Estimated by a model fitted to DFT

We ran ML-r2SCAN+rVV10 on copper diselenide (010) on top of bcc tungsten(111) and found that its W_sep is 3.61 J/m2.

We ran ML-r2SCAN+rVV10 on Fm-3m Mg2Ge(110) on R3c BiAlO3(11-20) and found that its W_sep is 1.99 J/m2.